| Crystal | Space group | Method | Ionization energy [eV] |
|---|---|---|---|
| Cs$_4$Ca$_3$F$_{10}$(0 0 1) | I4/mmm | ML-r²SCAN+U | 6.6 |